Machine-learning estimates, not calculations

monoclinic HfO2, Ba-on-Hf substitution as a nearest neighbour of Mn on the Hf sublattice / estimated HSE06 / binding energy (positive if they attract) (Ba_Hf(0) + Mn_Hf(0) → Ba_Hf–Mn_Hf(0)) 1.22 eV
3C-SiC, B_Si-Ge_C pair / ML-predicted HSE06 / neutral-state association energy 1.82 eV
zinc-blende GaAs (space group F-43m), Cu_Ga-O_i complex / ML-HSE06 / binding energy (positive if they attract) (Cu_Ga(0) + O_i(0) → Cu_Ga–O_i(0)) 0.25 eV
wurtzite AlN (space group P63mc), Mn-on-Al substitution adjacent to Sb substituting for Al / ML-predicted HSE06 / neutral-state association energy 2.14 eV